Machine-learning estimates, not calculations

Cu2SiSe3(010) [Cc] grown on La2Zr2O7(110) [Fd-3m] by estimated r2SCAN+rVV10 -> ideal work of separation 0.95 J/m²
Re(0001) on RuB2(110) (ruthenium diboride structure) by estimated r2SCAN+rVV10 (remark: this method has passed no lab check, and failed one on pairs that react) -> ideal work of separation 5.04 J/m²